compound & space group & system & functional & remark & result \\
\hline
Mn4GaIr4S12 & P-1 & at 300 K & ML-r2SCAN & - & lattice thermal conductivity without isotope scattering 6.2 W m⁻¹ K⁻¹ \\
ThMgNa$_{2}$Se$_{4}$ & P2/m, no. 10 & - & ML-r2SCAN+rVV10 & - & hole mass 1.32 m_e \\
Cu(111) on Hf-ended SrHfO3(010) (orthorhombic perovskite structure) & - & - & ML-r2SCAN+rVV10 with HSE06 band edges & - & n-SBH 2.58 eV \\
β-In$_{0.5}$Al$_{0.5}$GaO$_{3}$/β-Ga$_{1.25}$Al$_{0.75}$O$_{3}$ heterojunction (substrate: β-AlGaO$_{3}$(001)) & - & - & an ML model of a dielectric-dependent hybrid + SOC & this method failed a lab check & conduction band offset (β-Al$_{0.75}$Ga$_{1.25}$O$_{3}$ relative to β-Al$_{0.5}$In$_{0.5}$GaO$_{3}$) 0.83 eV \\
Zn$_{0.75}$Mg$_{0.25}$S$_{0.5}$Se$_{0.5}$/AlP$_{0.125}$As$_{0.875}$ heterojunction (substrate: ZnSe(001)) & - & - & ML-HSE06 + SOC & this method failed a lab check & valence band offset (Zn$_{0.75}$Mg$_{0.25}$S$_{0.5}$Se$_{0.5}$ relative to AlAs$_{0.875}$P$_{0.125}$) -0.91 eV \\
In$_{2}$AsP/a-Ta$_{2}$O$_{5}$ interface & - & - & ML-r2SCAN with hybrid band edges & a learned potential made the glass; this method failed a lab check & conduction band offset (CBO, barrier for electrons) 2.19 eV \\
Bi$_{2}$YCs$_{3}$Se$_{6}$ & C2/m, no. 12 & - & ML-r2SCAN+rVV10 & - & hole mass 1.10 m_e \\
amorphous Te$_{0.38}$Nb$_{0.33}$Ta$_{0.17}$Ti$_{0.12}$O$_{2.25}$ & - & - & ML-r2SCAN+rVV10 & a learned potential made the glass & formation energy per atom -2.31 eV atom⁻¹ \\
beryllium silicate (Be$_{2}$SiO$_{4}$) & Pc, no. 7 & (010) face & ML-r2SCAN & - & γ$_{surf}$ 1.11 J m⁻² \\
CaSr$_{2}$Ge$_{2}$O$_{7}$ & P$\bar{4}$2$_{1}$m, no. 113 & Sb substituting for Ge & ML-r2SCAN with HSE06 band edges & further charges may be stable & (+/0) defect level above the top of the valence band 3.42 eV \\
PaSr$_{2}$Tl$_{3}$S$_{6}$ & C2/m, no. 12 & - & ML-r2SCAN+rVV10 & - & electron effective mass 15.0 m_e \\
Ga$_{0.8125}$In$_{0.1875}$Sb/Mg$_{0.3125}$Cd$_{0.6875}$S heterojunction (substrate: Ge(001)) & - & - & ML-HSE06 + SOC & this method failed a lab check & valence band offset (In$_{0.1875}$Ga$_{0.8125}$Sb relative to Cd$_{0.6875}$Mg$_{0.3125}$S) 2.54 eV \\
Sn$_{2}$ZnO$_{5}$ & Cmcm, no. 63 & Al substituting for Sn & ML-r2SCAN with HSE06 band edges & further charges may be stable & (0/−) defect level above the top of the valence band 1.06 eV \\
Zn$_{4}$NiCo$_{2}$Mn & R$\bar{3}$m, no. 166 & - & ML-r2SCAN & - & bulk elastic modulus 138 GPa \\
Pnma La2TiO5(100) on Cm ScAl3N4(010) [wurtzite (11-20)] & - & - & ML-r2SCAN+rVV10 with HSE06 band edges & - & valence band offset (La$_{2}$TiO$_{5}$ relative to ScAl$_{3}$N$_{4}$) -1.26 eV \\
Ir (001) on top of diamond-type C (001) & - & - & ML-r2SCAN+rVV10 with HSE06 band edges & - & n-SBH 4.47 eV \\